Estimates, from a fitted model

Columns: ML-estimated average atomic volume [Å^3]; ML-estimated highest optical phonon frequency [wavenumbers]; ML-estimated energy of formation [eV/atom]; ML-estimated Debye temperature [kelvin]; ML-estimated room-temperature thermal conductivity [W/(m K)]
HfGe3 (hafnium germanide), 17.72, 236, -0.43, 356, 21.9
Gd3Si5 (gadolinium silicide), 19.55, 395, -0.72, 361, 11.0
H0.06Co0.94, 10.73, 436, 0.01, 463, 79
RbSn2Cl5, 29.2, 248, -1.41, 165, 0.57
CsSmZnTe0.75O2.25 (space group No. 63), 21.7, 556, -2.31, 228, 1.33
LiAlSi3 (lithium aluminum silicide), 17.95, 452, -0.10, 516, 8.0
Sr2LiCN2Br3, 21.7, 1614, -1.52, 210, 1.07
KCaScO3 (potassium calcium scandium oxide), 14.14, 589, -3.17, 535, 4.97
CaZnVHO5, 11.35, 1715, -2.34, 441, 2.08
Ba4PIr3O12, 14.41, 901, -2.19, 302, 1.71
LiNaCl2O6, 13.38, 1051, -0.77, 343, 1.58
Na3TaSN15, 15.33, 2025, 0.12, 288, 1.90
CsMnP2H2O8, 13.64, 2290, -2.19, 299, 1.77
Sm3Ag4Pb4 intermetallic, 24.4, 152, -0.44, 191, 16.2
Cd41Ge8 (cadmium germanide), 21.5, 154, 0.02, 163, 33.8
K4Al5CdClO15, 16.35, 1011, -2.46, 388, 1.85
Na7GaH2C4O12Cl4, 14.11, 2412, -1.80, 335, 1.27
Tl2SI6 (space group No. 14), 38.0, 273, -0.25, 102, 0.50
RbGa2, 28.7, 234, -0.21, 220, 3.21
Ba2CaBN3, 18.69, 1726, -1.06, 256, 2.09
K0.65Cs0.35F, 21.7, 203, -2.93, 250, 1.54
ReH4N2Se3Cl4 (space group No. 60), 18.86, 2332, -0.35, 169, 1.16
CsWP2HO9, 15.08, 1995, -2.27, 290, 1.70
Cs6K3InSb4 (cesium potassium indium antimonide), 43.7, 178, -0.57, 120, 0.412
Y5TlS7, 24.0, 333, -2.18, 270, 2.14
HfSnSe, 21.1, 205, -0.94, 302, 16.0
P2Ni3Se8, 21.8, 490, -0.28, 189, 2.96
As4H4NClO6, 13.14, 2040, -0.98, 270, 1.42
phosphorus pentachloride, 28.0, 608, -0.75, 160, 1.23
Nb2Pb2O7, 14.38, 845, -2.28, 287, 1.40
SrMgCuPb4, 27.5, 200, -0.28, 156, 14.0
SrK2Al6P2O16, 13.95, 1152, -3.18, 509, 2.19